Estimated by a model fitted to DFT

* monoclinic HfZrO4 (HZO) (Pc), nearest-neighbor Li_Zr–W_Hf pair, ordered alloy: ML-estimated HSE06 binding energy (neutral defects, energy cost of separating the pair) 4.68 eV
* tetragonal ZrSiO4 (zirconium orthosilicate) (I4_1/amd), nearest-neighbor Sc_Si–Sc_Si pair: ML-HSE06 binding energy ((Sc_Si–Sc_Si)^{+2} from Sc_Si^{+1} + Sc_Si^{+1}, energy cost of separating the pair) 0.48 eV
* CdTe (cadmium telluride), nearest-neighbor Si_Cd–Ti_Cd pair: estimated HSE06 binding energy ((Si_Cd–Ti_Cd)^{0} from Si_Cd^{0} + Ti_Cd^{0}, energy cost of separating the pair) 0.21 eV
* tetragonal STO, nearest-neighbor Al_Ti–Mg_Ti pair: ML-predicted HSE06 binding energy ((Al_Ti–Mg_Ti)^{0} from Al_Ti^{0} + Mg_Ti^{0}, energy cost of separating the pair) 0.54 eV
* monoclinic hafnia (P2_1/c), nearest-neighbor Lu_Hf–C_i pair: estimated HSE06 binding energy ((Lu_Hf–C_i)^{-1} from Lu_Hf^{-1} + C_i^{0}, energy cost of separating the pair) 0.31 eV
* GaP (gallium(III) phosphide), nearest-neighbor As_P–Cr_i pair: ML-HSE06 binding energy (neutral defects, energy cost of separating the pair) 0.2 eV
* Ge (germanium), nearest-neighbor Ta_Ge–Mn_i pair: estimated HSE06 binding energy (E_F at midgap, energy cost of separating the pair) 0.2 eV
* MgO (Fm-3m), In on Mg's site next to Ni on Mg's site: ML-estimated HSE06 binding energy ((In_Mg–Ni_Mg)^{-1} from In_Mg^{0} + Ni_Mg^{-1}, energy cost of separating the pair) 0.8 eV
* beta-silicon nitride, nearest-neighbor Se_N–Li_i pair: ML-predicted HSE06 binding energy ((Se_N–Li_i)^{+2} from Se_N^{+1} + Li_i^{+1}, energy cost of separating the pair) -0.55 eV
* 4H-silicon carbide (P6_3mc), nearest-neighbor Fe_Si–Ga_C pair: ML-estimated HSE06 binding energy (neutral defects, energy cost of separating the pair) 1.45 eV
* α-aluminum oxide, nearest-neighbor V_O–Na_i pair: ML-estimated HSE06 binding energy (neutral defects, energy cost of separating the pair) 2.44 eV
* cubic yttria (Ia-3), nearest-neighbor Hf_Y–Na_Y pair: ML-estimated HSE06 binding energy (neutral defects, energy cost of separating the pair) 4.7 eV